| compound | space group | case | functional | ΔE_f [eV] |
|---|---|---|---|---|
| HoFe2Al | Pmma | neutral holmium-site vacancy (VHo), Ho-rich | ML-r²SCAN | 3.17 |
| BaErAgS3 | C2/m | neutral S vacancy, S-rich | ML-r²SCAN | 2.61 |
| SnCO4 | Cmmm | neutral O vacancy, O-rich | ML-HSE06 | 3.66 |
| GaInP2 | R3m | neutral Ga vacancy, Ga-rich | ML-r²SCAN | 4.36 |
| Zn3In2Ge3O12 | Ia-3d | neutral O vacancy, O-rich | ML-r²SCAN | 3.69 |
| LiCdPO4 | Pna21 | neutral P vacancy, P-rich | ML-r²SCAN | 12.77 |
| C8H12Se4 | P-1 | neutral carbon-site vacancy (VC), C-rich | ML-r2SCAN+rVV10 | 0.20 |
| Y3AgSiSe7 | P63 | neutral Si vacancy, Si-rich | ML-r²SCAN | 4.07 |
| Ag2InAlTe4 | P321 | neutral silver-site vacancy (VAg), Ag-rich | ML-r²SCAN | 0.40 |
| V4N5 | I4/m | neutral vanadium-site vacancy (v_{V}), V-rich | ML-r²SCAN | 3.58 |
| BaCu2S2 | Pnma | neutral sulfur-site vacancy (VS), S-rich | ML-r2SCAN+rVV10 | 3.30 |
| Mg8RhTi31N40 | P4/m | neutral nitrogen-site vacancy (VN), N-rich | ML-r²SCAN | 0.29 |
| Cu2MnSnS4 (copper manganese tin sulfide) | I-42m | neutral copper-site vacancy (VCu), Cu-rich | ML-r²SCAN | 0.73 |
| Y2MgGe2 | P4/mbm | neutral magnesium-site vacancy (VMg), Mg-rich | ML-r²SCAN | 1.75 |
| Ba2Mg3Si | P-6m2 | neutral magnesium-site vacancy (VMg), Mg-rich | ML-r2SCAN+rVV10 | 0.63 |
| Ba2Mg3PtGe4 | P-4m2 | neutral germanium-site vacancy (VGe), Ge-rich | ML-r²SCAN | 0.70 |
| Na2Sn3S7 | R-3m | neutral sulfur-site vacancy (VS), S-rich | ML-r²SCAN | 1.78 |
| MoPdGe | P-62m | neutral germanium-site vacancy (VGe), Ge-rich | ML-r²SCAN | 1.67 |
| NdOs4Ga12 | Im-3 | neutral Ga vacancy, Ga-rich | ML-r²SCAN | 2.14 |
| Hf6AgHg | Pm-3 | neutral silver-site vacancy (VAg), Ag-rich | ML-r²SCAN | 2.73 |
| Pb2CdWO6 | P31m | neutral cadmium-site vacancy (VCd), Cd-rich | ML-r²SCAN | 4.20 |
| Ca3Fe3SbSi2O14 | P321 | neutral antimony-site vacancy (VSb), Sb-rich | ML-r²SCAN | 10.20 |
| PdBa2F8 | P21/c | neutral Pd vacancy, Pd-rich | ML-r²SCAN | 9.46 |
| Zn4Al5 | I4/mmm | neutral Zn vacancy, Zn-rich | ML-r²SCAN | 0.18 |